# Output of a DFT surrogate for known or invented materials (not simulated directly)

When a (110) slab of Sc6BBi2 (Fm-3m, #225) is calculated with ML-DFT-r2SCAN, the work function Φ is 3.19 eV. When a (010) slab of ZrAs2 (Cmcm, #63) is calculated with ML-r2SCAN+rVV10, the work function Φ is 4.98 eV. We ran ML-r2SCAN+rVV10 on a (11-21) slab of La4Ge2I3 (P-3m1, #164) and found that its work function Φ is 3.39 eV. When a (110) slab of La3Rh8Ge6 (Fmmm, #69) is calculated with ML-DFT-r2SCAN, the work function Φ is 3.66 eV.